Machine-learning estimates (not simulated directly).

Calculations on TmCu₂O₆ (P3̄1m) with ML-r²SCAN+U (remark: 4f levels left out) yield a predicted energy gap of 0.00 eV. With ML-revTPSS, we obtain for GaSi2 (Cmmm) a predicted energy gap of 0.00 eV. With ML-r2SCAN, we obtain for Sr₅Ag₂In (I4/mcm) a modulus of rigidity of 11.6 GPa. With ML-r²SCAN+rVV10, we obtain for a neutral V_Si center in MgSiP₂ (P2₁/c) (silicon chemical potential at its upper limit) an E_f of 2.78 eV. With ML-HSE06, we obtain for Ba₂MnSe₄ (Pnma) a predicted energy gap of 0.00 eV. Calculations on I4/mmm BaO2(001) on Fm-3m Zn2CuAl(100) with ML-r²SCAN+rVV10 (remark: this method failed a lab check) yield an ideal work of separation of 2.87 J/m^2. With ML-r²SCAN with hybrid band edges, we obtain for a film of a-B₀.₆Zn₀.₄O₀.₇₉N₀.₃₄ on 4H-SiC (remark: a learned potential made the glass; this method failed a lab check) a conduction band offset E_c(B₀.₆Zn₀.₄O₀.₇₉N₀.₃₄) − E_c(4H-SiC) of 1.06 eV. Calculations on cubic Rb₂SnCl₆(111) covered by tetragonal La₂O₂Te(101) with ML-r²SCAN+rVV10 (remark: this method failed a lab check) yield an ideal work of separation of 0.51 J/m^2. Calculations on CsTbBeIn₂S₈ (I4/m) with ML-r2SCAN yield a r2SCAN electronic dielectric constant of 5.31. With ML-r²SCAN+U+rVV10, we obtain for Rb₄Ti₄OI₁₂ (Cm) a modulus of rigidity of 7.3 GPa. Calculations on the NiB/Si(110) interface, with P segregated at the interface with ML-r²SCAN with HSE06 band edges (remark: this method failed a lab check) yield an electron Schottky barrier of 0.33 eV. With ML-G0W0 with spin-orbit coupling, we obtain for Sn₃PoS₈ (R3̄m) a predicted energy gap of 1.65 eV. Calculations on amorphous Zr82Y11Al7 oxynitride with 19% N with ML-r2SCAN (remark: a learned potential made the glass) yield a static dielectric constant of 24.5. With ML-r²SCAN+rVV10 with HSE06 band edges, we obtain for the orthorhombic TiP₂S₆(110)/monoclinic Y₂SiO₅(201̄) interface a valence band offset E_v(TiP₂S₆) − E_v(Y₂SiO₅) of 1.17 eV. Calculations on the (21̄0) facet of ZrWO₅ (P1̄) with ML-r²SCAN+rVV10 yield a VBM depth below vacuum of 7.63 eV. With ML-r2SCAN, we obtain for a neutral V_Se center in HgSr₁₁Si₄Se₁₀ (P2₁/m) (selenium chemical potential at its upper limit) an E_f of 4.63 eV.